formula  symmetry  functional  mh [m_0]
ZnBe3Se4  P3m1  ML-r²SCAN+rVV10  0.7
SrPdF4  Fddd  ML-DFT-r2SCAN  9
AgMgIrF6  P-31c  ML-DFT-r2SCAN  8
Sr2Co(NO3)F5  P2_1/c  ML-r²SCAN+U  28